A fitted model's guesses for possibly hypothetical materials

Crystal	Functional	Remark	Threshold shift [V]
amorphous SiO$_{2}$/HfO$_{2}$ gate stack with 3.6×10¹⁴ cations/cm² in its NbO_x dipole layer	ML-DFT (r2SCAN)	a learned potential made the glass; this method failed a lab check; the HfO2 is largely crystalline	-0.238
a-SiO$_{2}$/a-HfO$_{2}$ (oxide layer: 50% Ga + 50% Ge)	ML-DFT (r2SCAN)	a learned potential made the glass; this method failed a lab check; the HfO2 is largely crystalline	0.069
a-SiO$_{2}$/a-HfO$_{2}$ (oxide layer: 75% Dy + 25% B)	ML-DFT (r2SCAN)	a learned potential made the glass; this method failed a lab check; the HfO2 is largely crystalline	-0.310
a-SiO$_{2}$/a-HfO$_{2}$ (oxide layer: 75% Ra + 25% Al)	ML-DFT (r2SCAN)	a learned potential made the glass; this method failed a lab check; the HfO2 is largely crystalline	-0.882
a-SiO$_{2}$/a-HfO$_{2}$ (oxide layer: 50% Gd + 50% W)	ML-DFT (r2SCAN)	a learned potential made the glass; this method failed a lab check; the HfO2 is largely crystalline	-0.251
amorphous SiO2/HfO2 with an oxide layer of 50% Tb and 50% Ti	ML-DFT (r2SCAN)	a learned potential made the glass; this method failed a lab check; the HfO2 is largely crystalline	-0.205
a-SiO$_{2}$/a-HfO$_{2}$ (oxide layer: 75% La + 25% Sc)	ML-DFT (r2SCAN)	a learned potential made the glass; this method failed a lab check; the HfO2 is largely crystalline	-0.540
a-SiO$_{2}$/a-HfO$_{2}$ (oxide layer: 75% Ca + 25% Gd)	ML-DFT (r2SCAN)	a learned potential made the glass; this method failed a lab check; the HfO2 is largely crystalline	-0.781